Learned estimates of DFT results for real and hypothetical materials (not calculations).

| formula | symmetry | case | theory | remark | result |
|---|---|---|---|---|---|
| bilayer CoNiSe4 | - | - | ML-r²SCAN+rVV10 | this method failed a lab check | reversible work of separation per unit interface area 0.686 J m⁻² |
| BaRaHN | P4_2nm | - | ML-DFT-r2SCAN | - | static relative permittivity 41.3 |
| InAl3Sb4 | Pmn21 | (110) surface, from the bulk band edges | ML-r²SCAN+rVV10 | - | ionization potential (IP) 4.89 eV |
| amorphous Te63Sb25Se8Ga4 | - | - | an ML model of a learned potential | - | density 5.87 g/cm3 |
| YInO3/LaSc0.25In0.75O3 heterostructure (substrate: SrTiO3(001)) | - | - | an ML model of a dielectric-dependent hybrid + SOC | this method failed a lab check | Ev(first layer) - Ev(second layer) 0.06 eV |
| germanium selenide | Pnma | substitutional As impurity at the Se site (AsSe), at the chemical potential limit most favorable to the defect | ML-r²SCAN+rVV10 with HSE06 band edges | further charges may be stable | energy of defect formation with the Fermi level at the gap centre 0.43 eV |
| triclinic silver dimolybdate | - | neutral O vacancy defect (VO), O-rich chemical potentials | ML-DFT-HSE06 | - | E_f 3.44 eV |
| ZnAg2Te3Ba | P1 | - | ML-DFT-HSE06 | - | ε∞ 7.74 |
| SmFeCo3B | P6/mmm | Co migration by the vacancy mechanism, path: the easiest | ML-r²SCAN on a learned potential's paths | - | activation barrier for hopping 1.65 eV |
| As2Te3(100) [C2/m]/Ta2Te3(20-1) [C2/m] | - | - | ML-r²SCAN+rVV10 | this method failed a lab check | work of separation (WoS) 0.25 J m⁻² |
| InGaAs (56.25% In)/InAsP (37.5% P) heterostructure (substrate: InP(001)) | - | - | ML-HSE06 + SOC | this method failed a lab check | Ev(first layer) - Ev(second layer) 0.06 eV |
| SrSnO3/LaScO3 heterostructure (substrate: PrScO3(001)) | - | - | an ML model of a dielectric-dependent hybrid + SOC | this method failed a lab check | Ev(first layer) - Ev(second layer) -0.67 eV |
| NbCu2 | P6/mmm | - | ML-DFT-PBEsol | - | bulk resistivity at room temperature 10.2 micro-ohm cm |
| Bi4MgO9 | P2/c | neutral O vacancy defect (VO), O-rich chemical potentials | ML-DFT-HSE06 | - | E_f 0.68 eV |
| a-Sc2O3/Ge interface | - | - | ML-r²SCAN with hybrid band edges | a learned potential made the glass; this method failed a lab check | electron barrier height 2.59 eV |
| CaTiTeO6 | P312 | substitutional Cu impurity at the Ti site (CuTi) | ML-r²SCAN with HSE06 band edges | further charges may be stable | (+/0) defect level above the top of the valence band 0.74 eV |